Neural-network predictions for possibly hypothetical materials (not calculations)

Crystal & Space group & Method & ω_p [eV] \\
\hline
ThAl10Co4Pt & P-4m2, no. 115 & ML-r2SCAN & 3.21 \\
Fe3IrPt2 & P4/mmm, no. 123 & ML-r2SCAN & 4.45 \\